Surrogate-model predictions

film of titanium aluminide (101) (P4/mmm) on lanthanum tantalate (001) (P21/c)
functional: ML-r2SCAN+rVV10
remark: this method failed a lab check: work of separation
ideal work of separation: 1.3 J/m2

Al3Sc (111) deposited on strontium oxide (001) (rock salt type)
functional: ML-r2SCAN+rVV10
remark: this method failed a lab check: a work of adhesion's change between two substrates
ideal work of separation: 0.8 J/m2

film of scandium diboride (10-11) (P6/mmm) on trititanium aluminide (10-10) (P63/mmc)
functional: ML-r2SCAN+rVV10
ideal work of separation: 3.7 J/m2

P63/mmc V2AlC(0001) on Pm-3m RuAl(111)
functional: ML-r2SCAN+rVV10
ideal work of separation: 5.4 J/m2

film of gallium borate (10-11) (R-3c) on calcium orthostannate (101) (Pbam)
functional: ML-r2SCAN+rVV10
ideal work of separation: 1.1 J/m2

film of zirconium nitride (100) (Fm-3m) on niobium phosphide (103) (I41md)
functional: ML-r2SCAN+rVV10
ideal work of separation: 2 J/m2

film of palladium monogermanide (101) (Pnma) on titanium disulfide (0001) (P-3m1)
functional: ML-r2SCAN+rVV10
remark: this method failed a lab check: work of separation
ideal work of separation: 1 J/m2

film of YRh2 (111) (Fd-3m) on strontium selenide (100) (Fm-3m)
functional: ML-r2SCAN+rVV10
remark: this method failed a lab check: work of separation
ideal work of separation: 1.4 J/m2

Co(0001) on PtSi(111) (MnP structure)
functional: ML-r2SCAN+rVV10
remark: this method has passed no lab check, and failed one on pairs that react
ideal work of separation: 3.3 J/m2

R-3m Y2C(0001) on R-3c AlF3(0001)
functional: ML-r2SCAN+rVV10
remark: this method failed a lab check: work of separation
ideal work of separation: 1.8 J/m2

film of molybdenum phosphide (10-11) (P-6m2) on BaNbO3 (100) (Pm-3m)
functional: ML-r2SCAN+rVV10
ideal work of separation: 2.3 J/m2

Fddd TiSi2(111) on P-3m1 La2O2S(01-11)
functional: ML-r2SCAN+rVV10
remark: this method failed a lab check: work of separation
ideal work of separation: 0.8 J/m2

film of technetium (10-10) (P63/mmc) on BeO2H2 (001) (P212121)
functional: ML-r2SCAN+rVV10
remark: this method failed a lab check: work of separation
ideal work of separation: 0.8 J/m2

film of gold (111) (Fm-3m) on MgAl2C2 (0001) (P-3m1)
functional: ML-r2SCAN+rVV10
remark: this method failed a lab check: work of separation
ideal work of separation: 1.7 J/m2

film of TaIr3 (111) (Pm-3m) on tantalum ditelluride (20-1) (C2/m)
functional: ML-r2SCAN+rVV10
ideal work of separation: 1.6 J/m2

film of palladium (100) (Fm-3m) on bismuth indate (100) (Pna21)
functional: ML-r2SCAN+rVV10
remark: this method failed a lab check: work of separation
ideal work of separation: 1.6 J/m2

film of Ta5N6 (0001) (P63/mcm) on TmTl (110) (Pm-3m)
functional: ML-r2SCAN+rVV10
ideal work of separation: 2.5 J/m2

film of diyttrium carbide (0001) (R-3m) on cobalt digermanide (111) (Cmce)
functional: ML-r2SCAN+rVV10
ideal work of separation: 2.8 J/m2

Fm-3m Co(100) on I4/mcm Nb5Ge3(101)
functional: ML-r2SCAN+rVV10
ideal work of separation: 4.1 J/m2

film of dimolybdenum boride (211) (I4/mcm) on niobium nitride (10-10) (P-6m2)
functional: ML-r2SCAN+rVV10
ideal work of separation: 3.3 J/m2

Os(0001) on Nb-ended NbB2(0001) (aluminium diboride structure)
functional: ML-r2SCAN+rVV10
remark: this method has passed no lab check, and failed one on pairs that react
ideal work of separation: 6.2 J/m2

zirconium (0001) deposited on titanium dioxide (001) (brookite structure)
functional: ML-r2SCAN+rVV10
remark: this method failed a lab check: a work of adhesion's change between two substrates
ideal work of separation: 2.8 J/m2

P63/mmc Zr(0001) on R-3m Bi2Te2Se(0001)
functional: ML-r2SCAN+rVV10
remark: this method failed a lab check: work of separation
ideal work of separation: 1.7 J/m2

F-43m AlP(110) on I41/a SrMoO4(112)
functional: ML-r2SCAN+rVV10
ideal work of separation: 0.7 J/m2